Machine-learning estimates, not calculations

orthorhombic hafnia (space group Pca21), Cr–Ta defect pair (Cr_{i}–Ta_{Hf}) | estimated hybrid DFT (HSE06) | binding energy (positive if they attract) (between neutral defects): 0.69 eV